SrGa6Al6O19 in P6_3mc / ML-hybrid DFT (HSE06) / predicted energy gap: 5.22 eV
Cs2Sr2SnPtBr6Cl6 in Fm-3m / ML-hybrid DFT (HSE06) / predicted energy gap: 2.52 eV
C38H32Zn2 in I4/m / ML-hybrid DFT (HSE06) / predicted energy gap: 4.91 eV
TlPt2Se3 in P-3m1 / ML-hybrid DFT (HSE06) / predicted energy gap: 0.85 eV
CaCr2CoSi2O9 in C2/c / ML-GW (G0W0@r2SCAN) / predicted energy gap: 3.43 eV
LaNbO4 (lanthanum niobate) in Pbcm / ML-hybrid DFT (HSE06) / predicted energy gap: 4.79 eV
Zn2Sn3O8 in C2/m / ML-DD-r2SCANH with spin-orbit coupling / predicted energy gap: 4.45 eV
Hg9O8(OH)F in P1 / ML-HSE06+D3 / predicted energy gap: 1.95 eV
GaNbW8Se3O15 in P3m1 / ML-hybrid DFT (HSE06) / predicted energy gap: 1.62 eV
Pd3Ga2S6 in Im-3m / ML-HSE06 with spin-orbit coupling / predicted energy gap: 1.56 eV
Pd2AuBi2 in Immm / ML-hybrid DFT (HSE06) / predicted energy gap: 0.00 eV
Sr2Ce2MgGa2GeO12 in P1 / an ML model of an optimally tuned hybrid with spin-orbit coupling / predicted energy gap: 4.31 eV
C16H26Cl2N4O4Pt in P-1 / ML-GW (G0W0@r2SCAN) / predicted energy gap: 5.20 eV
EuOI (europium oxyiodide) in R-3m / ML-hybrid DFT (HSE06) / predicted energy gap: 1.03 eV
AsS2 in C2 / ML-DD-RSH-CAM with spin-orbit coupling / predicted energy gap: 2.63 eV
InAl3S4 in P6_3/mmc / ML-hybrid DFT (HSE06) / predicted energy gap: 2.11 eV
Y4Bi2SbAs in P2/m / ML-hybrid DFT (HSE06) / predicted energy gap: 0.00 eV
InGa2Al2P5 in C2 / ML-HSEsol / predicted energy gap: 2.27 eV
BaCaTiO4 in P21/c / ML-evGW0 / predicted energy gap: 6.88 eV
K2NaGaH2F4 in I4/mmm / ML-hybrid DFT (HSE06) / predicted energy gap: 6.64 eV
Al2HfBr4Cl2 in C2/m / ML-hybrid DFT (HSE06) / predicted energy gap: 1.86 eV
CoBi(SO4)3 in C2 / ML-hybrid DFT (HSE06) / predicted energy gap: 2.23 eV
TlFeSiO4 in P31c / ML-hybrid DFT (HSE06) / predicted energy gap: 4.12 eV
Pb5SnSe6 in C2/m / ML-hybrid DFT (HSE06) / predicted energy gap: 0.48 eV